Rough figures, taken from calculations and perturbed at random

| Formula | Space group | System | Method | Remark | Result |
|---|---|---|---|---|---|
| silicon | - | tellurium substituting for silicon beside boron on the silicon site | approximate HSE06 | - | binding energy evaluated at mid-gap 1.14 eV |
| 4H-SiC | P63mc | B on the C sublattice next to a single Be atom replacing Si | approximate HSE06 | B_C–Be_Si can rearrange into a lower defect | binding energy (positive if they attract) (Fermi level at the conduction band's bottom) -1.67 eV |
| monoclinic HfO2 | - | nearest-neighbor pair of a H_i interstitial and calcium on the hafnium site | approximate HSE06 | the host may rearrange around Ca_Hf(0) | binding energy (positive if they attract) (between neutral defects) 4.93 eV |
| hexagonal GaN | - | Fe_Ga-Sn_Ga complex | approximate HSE06 | - | binding energy (Fermi level at mid-gap) -0.23 eV |
| α-quartz SiO2 | P3221 | Mg on Si's site next to interstitial Cu | approximate HSE06 | the host may rearrange around Mg_Si–Cu_i(-3); Mg_Si–Cu_i(-3) may not be converged; Mg_Si–Cu_i can rearrange into a lower defect; the host may rearrange around Cu_i(-1) | energy gain upon Mg_Si(-2) + Cu_i(-1) → Mg_Si–Cu_i(-3) -0.66 eV |
| β-Ga2O3 | - | Zr in place of one Ga atom beside Li at a Ga site | approximate HSE06 | - | pair binding energy (Li_Ga(-2) + Zr_Ga(+1) → Li_Ga–Zr_Ga(-1)) 1.2 eV |
| zinc-blende GaAs | - | As on Ga's site next to Si on Ga's site | approximate HSE06 | - | neutral complex dissociation energy 0.09 eV |
| HfZrO4 | Pc | nearest-neighbor pair of Y in place of one Hf atom and a F atom occupying an O site, an ordered alloy | approximate HSE06 | - | energy lowering upon pairing, F_O(-1) + Y_Hf(-1) → F_O–Y_Hf(-2) 0.46 eV |
| zinc-blende InP | F-43m | Se_P-Sn_In complex | approximate HSE06 | - | pair binding energy at total charge +1 -0.33 eV |
| wurtzite AlN | - | B at a site normally held by Al in the first coordination shell of the Al vacancy | approximate HSE06 | B_Al–v_Al can rearrange into a lower defect; v_Al can rearrange into a lower defect | energy lowering upon pairing, B_Al(0) + v_Al(+1) → B_Al–v_Al(+1) 0.49 eV |
| bixbyite Y2O3 | - | F on O's site next to interstitial O | approximate HSE06 | the host may rearrange around F_O–O_i(+1) | energy lowering upon pairing, F_O(+1) + O_i(0) → F_O–O_i(+1) 0.29 eV |
| rock-salt MgO | - | Sc_Mg-H_i pair | approximate HSE06 | - | binding energy when E_F lies at the valence band's top -0.24 eV |
| alpha-Al2O3 | - | complex of a vacant O site and a H_i interstitial | approximate HSE06 | - | binding energy (positive if they attract) (v_O(-2) + H_i(-1) → v_O–H_i(-3)) 0.47 eV |
| rhombohedral LaAlO3 | - | Hf_Al-V_Al complex | approximate HSE06 | the host may rearrange around Hf_Al–v_Al(+2); the host may rearrange around v_Al(+1) | fixed-charge binding energy (q = +2) 0.1 eV |
| bulk hexagonal BN | - | complex of a C_N substitution and the nitrogen vacancy | approximate HSE06 | C_N–v_N(-1) has rearranged away from the named sites | energy released by the reaction C_N(-1) + v_N(0) → C_N–v_N(-1) 0.54 eV |
| Cu2O | Pn-3m | one Zn atom in place of a host Cu atom immediately neighbouring Mg on the Cu sublattice | approximate HSE06 | the host may rearrange around Mg_Cu–Zn_Cu(0) | neutral-state association energy 1.56 eV |
| zinc-blende BAs | - | complex of carbon at an arsenic site and a V_B vacancy | approximate HSE06 | - | binding energy for C_As(-1) + v_B(0) + h⁺ → C_As–v_B(0) 1.07 eV |
| InGaZnO4 | P2/m | vacancy on the In sublattice as a nearest neighbour of Li at a site normally held by Zn, an ordered alloy | approximate HSE06 | Li_Zn–v_In(0) can rearrange into a lower defect; the host may rearrange around Li_Zn–v_In(0); Li_Zn–v_In can rearrange into a lower defect; the host may rearrange around v_In(0) | complex binding energy, Li_Zn(0) + v_In(0) → Li_Zn–v_In(0) 0.64 eV |
| beta-Si3N4 | P63/m | O_N-V_Si complex | approximate HSE06 | the host may rearrange around O_N–v_Si(0); O_N–v_Si can rearrange into a lower defect; v_Si can rearrange into a lower defect | binding energy (positive if they attract) (O_N(+1) + v_Si(-1) → O_N–v_Si(0)) 2.81 eV |
| monoclinic ZrO2 | - | Hf on Zr's site next to N on O's site | approximate HSE06 | - | stabilization energy of the pair in Hf_Zr(0) + N_O(-1) → Hf_Zr–N_O(-1) -0.12 eV |